# Surrogate-model predictions for possibly hypothetical materials (not calculations)

[ML-HSE06 hybrid DFT] orthorhombic AuAlTe2 (Ibam, #72), vacancy on the aluminum sublattice (V_Al) (remark: further charges may be stable): transition level above valence band (+1/0) = 0.23 eV
[ML-r²SCAN with hybrid band edges] amorphous La0.6Al0.4O1.09N0.27 on monolayer MoSe2 (remark: a learned potential made the glass; this method failed a lab check): electron barrier = 2.65 eV
[ML-r²SCAN+rVV10 with HSE06 band edges] P4/nmm NdSF(001) on P21/c Bi2O3(10-1) (remark: 4f levels left out): valence offset (film less substrate) = -0.19 eV
[ML-r2SCAN meta-GGA] Mn3Hf gate electrode on amorphous ZrO2, with 4.5 interfacial O atoms per nm² (remark: a learned potential made the glass): unrelaxed work of separation = 3.74 J/m²